Learned estimates of DFT results for real and hypothetical materials (not simulated directly).

Calculations on Cd-site Tm (Tm_Cd) in HgCd2Se3 (space group Cc) with an ML model of the study of a defect (r2SCAN+rVV10, against HSE06's band edges) (remark: further charges may be stable) yield a defect formation energy at mid-gap under the most favorable growth conditions of 0.62 eV.

Calculations on the H interstitial (H_i) in Ga3As2Sb (space group Cmc21) with an ML model of the study of a defect (r2SCAN, against HSE06's band edges) (remark: further charges may be stable) yield a defect formation energy at mid-gap under the most favorable growth conditions of 1.95 eV.

Calculations on the Na interstitial (Na_i) in GeC (space group P63mc) with an ML model of the study of a defect (r2SCAN, against HSE06's band edges) (remark: further charges may be stable) yield a defect formation energy at mid-gap under the most favorable growth conditions of 4.86 eV.

Calculations on Ba-site Ca (Ca_Ba) in BaTa6O16 (space group Amm2) with an ML model of the study of a defect (r2SCAN, against HSE06's band edges) (remark: further charges may be stable) yield a defect formation energy at mid-gap under the most favorable growth conditions of 0.20 eV.

With ML-r2SCAN with HSE06 band edges, we obtain for In on Te's site in BiInTeO6 (space group P-31c) (in the growth that favours it most) (remark: further charges may be stable) a defect formation energy E^f for a mid-gap Fermi level of 2.60 eV.

Calculations on Li on Zn's site in Zn3BeTe4 (space group P-43m) (in the growth that favours it most) with ML-r2SCAN+rVV10 with HSE06 band edges (remark: further charges may be stable) yield a defect formation energy E^f for a mid-gap Fermi level of -0.42 eV.

Calculations on F on O's site in SrLaMgTaO6 (space group Pc) (in the growth that favours it most) with ML-r2SCAN with HSE06 band edges (remark: further charges may be stable) yield a defect formation energy E^f for a mid-gap Fermi level of -0.66 eV.

With ML-r2SCAN with HSE06 band edges, we obtain for a Sr-on-Cd antisite (Sr_Cd) in Rb2SrCdF6 (space group Fm-3m) (optimal growth conditions for forming the defect) (remark: further charges may be stable) a defect formation energy E^f for a mid-gap Fermi level of 0.05 eV.

With ML-r2SCAN with HSE06 band edges, we obtain for S-site Se (Se_S) in Ag4HgGe2S7 (space group Cc) (optimal growth conditions for forming the defect) (remark: further charges may be stable) a defect formation energy E^f for a mid-gap Fermi level of -0.01 eV.

Calculations on Se-site F (F_Se) in NaDySe2 (space group R-3m) (optimal growth conditions for forming the defect) with ML-r2SCAN+rVV10 with HSE06 band edges (remark: further charges may be stable) yield a defect formation energy E^f for a mid-gap Fermi level of 0.06 eV.

With ML-r2SCAN with HSE06 band edges, we obtain for Sc-site Rh (Rh_Sc) in Sc2O3 (space group Ia-3) (optimal growth conditions for forming the defect) (remark: further charges may be stable) a defect formation energy E^f for a mid-gap Fermi level of 0.77 eV.

Calculations on a vacant P site (Va_P) in ordered Mg0.5Zn0.5P2 (space group F-43m) (optimal growth conditions for forming the defect) with ML-r2SCAN with HSE06 band edges (remark: further charges may be stable) yield a defect formation energy E^f for a mid-gap Fermi level of 2.12 eV.

Calculations on interstitial Dy in DyOF (space group R-3m) (in the growth that favours it most) with ML-r2SCAN with HSE06 band edges (remark: further charges may be stable) yield a defect formation energy E^f for a mid-gap Fermi level of 1.18 eV.

With ML-r2SCAN with HSE06 band edges, we obtain for Se-site N (N_Se) in Cu2MgSiSe2S2 (space group Fmm2) (optimal growth conditions for forming the defect) (remark: further charges may be stable) a defect formation energy E^f for a mid-gap Fermi level of 2.02 eV.

Calculations on Zn-site Dy (Dy_Zn) in Mg5ZnO6 (space group C2/m) (optimal growth conditions for forming the defect) with ML-r2SCAN with HSE06 band edges (remark: further charges may be stable) yield a defect formation energy E^f for a mid-gap Fermi level of 1.30 eV.

Calculations on As on Ge's site in PbGe4O9 (space group C2) (in the growth that favours it most) with ML-r2SCAN with HSE06 band edges (remark: further charges may be stable) yield a defect formation energy E^f for a mid-gap Fermi level of 0.36 eV.